# Surrogate-model predictions for materials that may not exist

Calculations on Cs3 Li1 Mo6 Se8 (P1̄, triclinic) with ML-HSE06 with spin-orbit coupling where it matters, averaged at 300 K, over all directions yield a ⟨mh*⟩ (HSE06) of 2.52 m_0.

Calculations on Cl28 Cu3 Na21 Sn2 (P3̄m1, trigonal) with ML-r2SCAN+rVV10 yield an effective mass of a hole (m*h) of 12.7 m_0.

With ML-DFT (r2SCAN), we obtain for sodium hexafluorotitanate (P3̄1m, trigonal) an effective mass of a hole (m*h) of 13.8 m_0.

Calculations on LiIn3C4S4O12F12 (P4/mmm) with ML-r2SCAN+rVV10 yield an effective mass of a hole (m*h) of 7.6 m_0.

Calculations on Ga3 O14 Sb1 Si2 Sr3 (P321, trigonal) with ML-DFT (r2SCAN) yield an effective mass of a hole (m*h) of 7.1 m_0.

Calculations on C₆H₄N₈O₃ (C2/c, monoclinic) with ML-r2SCAN+rVV10 yield an effective mass of a hole (m*h) of 7.9 m_0.

With ML-DFT (r2SCAN), we obtain for O6 Sr1 W1 Zr1 (P3̄1c, trigonal) an effective mass of a hole (m*h) of 3.5 m_0.

Calculations on silver aluminum telluride (Pmc2₁, orthorhombic) with ML-r2SCAN+rVV10, without spin-orbit coupling, averaged at 300 K, over all directions yield a mean hole effective mass mh* of 0.51 m_0.

Calculations on C16H17N (P21) with ML-r2SCAN+rVV10 yield an effective mass of a hole (m*h) of 8.2 m_0.

Calculations on magnesium titanate (R3̄, rhombohedral) with ML-r2SCAN, averaged at 300 K, over all directions yield a mean hole effective mass mh* of 3.5 m_0.

With ML-r2SCAN+rVV10, we obtain for Bi2 Pb2 Rb2 Sr1 Te2 (P2₁, monoclinic) an effective mass of a hole (m*h) of 0.51 m_0.

With ML-r2SCAN+rVV10, we obtain for calcium iodide (P3̄m1, trigonal) an effective mass of a hole (m*h) of 1.04 m_0.

Calculations on B3 In1 O8 Ti1 (P6₃22, hexagonal) with ML-DFT (r2SCAN) yield an effective mass of a hole (m*h) of 2.77 m_0.

Calculations on Al1 Ga2 In1 O6 (C2/c, monoclinic) with ML-r2SCAN+rVV10, averaged at 300 K yield a mean hole effective mass mh* of 2.51 m_0.

Calculations on Bi2 Ca6 S9 (Cmcm, orthorhombic) with ML-r2SCAN+rVV10 yield an effective mass of a hole (m*h) of 0.63 m_0.

Calculations on Ga1 Li1 Mg1 S5 Sn1 (I4̄, tetragonal) with ML-DFT (r2SCAN) yield an effective mass of a hole (m*h) of 1.84 m_0.